Estimates for ideal, clean interfaces

With ML-estimated r2SCAN+rVV10, we obtain for Pm-3n V3Ge(111) on C2/m Ni3Sn4(001) a work of interfacial separation of 3.27 J/m^2.
Calculations on P21/m NbSe3(001) on Fd-3m YNi2(110) with ML-estimated r2SCAN+rVV10 yield a work of interfacial separation of 2.48 J/m^2.
With ML-estimated r2SCAN+rVV10, we obtain for Fd-3m LaRu2(100) on F-43m GaAs(100) (remark: this method failed a lab check: work of separation) a work of interfacial separation of 3.48 J/m^2.
Calculations on fcc copper (100) on cubic LaMg2 (111) with ML-estimated r2SCAN+rVV10 yield a work of interfacial separation of 2.44 J/m^2.
With ML-estimated r2SCAN+rVV10, we obtain for hexagonal rhenium (0001) on cubic MgAg (110) a work of interfacial separation of 2.98 J/m^2.
With ML-estimated r2SCAN+rVV10, we obtain for P4132 Ta3Al2C(100) on P63/mmc TaS2(0001) a work of interfacial separation of 1.92 J/m^2.
Calculations on rhombohedral perovskite LaCuO3 (01-12) on cubic TbHg (100) with ML-estimated r2SCAN+rVV10 yield a work of interfacial separation of 7.06 J/m^2.
With ML-estimated r2SCAN+rVV10, we obtain for cubic ErAuSn (110) on tetragonal cadmium germanium arsenide (110) a work of interfacial separation of 1.64 J/m^2.